Machine-learning estimates, not calculations

According to ML-predicted r²SCAN+rVV10, Pnma TiSi(110) on Pm-3m LiTl(100) has an interface separation energy of 1.52 J/m^2.
According to ML-predicted r²SCAN+rVV10, tetragonal IrO2(110) deposited on cubic Ni(111) has an interface separation energy of 2.67 J/m^2.
According to ML-predicted r²SCAN+rVV10, rhombohedral BiFeO3(11-20) deposited on orthorhombic NdRhO3(100) has an interface separation energy of 3.01 J/m^2.
At the ML-predicted r²SCAN+rVV10 level, cubic Ni3Si(110) deposited on trigonal SiO2(10-11) (remark: this method failed a lab check: work of separation) shows an interface separation energy of 2.5 J/m^2.
At the ML-predicted r²SCAN+rVV10 level, monoclinic TaSe3(10-2) deposited on hexagonal YSi2(11-20) shows an interface separation energy of 0.76 J/m^2.
At the ML-predicted r²SCAN+rVV10 level, hexagonal Pt2Ge(10-10) deposited on orthorhombic Pt2Ge3(201) shows an interface separation energy of 2.88 J/m^2.
According to ML-predicted r²SCAN+rVV10, cubic LaRh2(100) deposited on cubic ScPd3(100) has an interface separation energy of 3.45 J/m^2.
At the ML-predicted r²SCAN+rVV10 level, orthorhombic NiSi(011) deposited on monoclinic PbTi3O7(001) (remark: this method failed a lab check: work of separation) shows an interface separation energy of 1.42 J/m^2.